Properties predicted by machine learning (not simulated directly)

Calculations on the amorphous SiO2/HfO2 interface modified by an oxide layer of 75 at.% Gd and 25 at.% Sc on a cation basis with ML-r²SCAN (remark: a learned potential made the glass; this method failed a lab check; the HfO2 is largely crystalline) yield a ΔV_th of -0.380 V.
With ML-r²SCAN, we obtain for the (101) surface of YZrAl (space group I4/mmm) a surface energy σ of 1.47 J/m².
With ML-r²SCAN+rVV10, we obtain for Rb2NaAgBi2S (space group P1) (calculated at 300 K) an isotope-pure lattice thermal conductivity (LTC) of 0.47 W/(m K).
Calculations on a (130) slab of Ba4Li3O6(O2) (space group Cmcm) with ML-r²SCAN yield an ionization potential (IP) of 3.28 eV.
With ML-r²SCAN+rVV10, we obtain for Bi2TeS5 (space group P1) an E_form of -0.22 eV per atom.
Calculations on Cs7Sn6AsP2S16 (space group C2) with ML-r²SCAN+rVV10 yield a m_e* of 2.13 m₀.
With ML-r²SCAN, we obtain for hafnium oxide covered by MnTa, interfacial oxygen 2 nm⁻² (remark: a learned potential made the glass; this method failed a lab check) an effective gate work function φ_m,eff of 3.95 eV.
Calculations on the (103) surface of Cr2Pt9Ag (space group P4/mmm) with ML-GGA-PBEsol yield a workfunction of 5.27 eV.
With ML-r²SCAN, we obtain for hafnium oxide covered by Fe3In, interfacial oxygen 4.5 nm⁻² (remark: a learned potential made the glass) an unrelaxed work of separation of 2.10 J/m².
With ML-r²SCAN with HSE06 band edges, we obtain for substitutional Al on the Mg site in Mg5Se4S (space group Immm) (remark: further charges may be stable) a (+1/0) thermodynamic transition level above the valence band edge of 2.58 eV.
With ML-r²SCAN, we obtain for Sr4PdGa3 (space group Pmm2) a predicted bandgap energy of 0.00 eV.
With ML-r²SCAN, we obtain for YCa3Ag (space group P21/m) a predicted bandgap energy of 0.00 eV.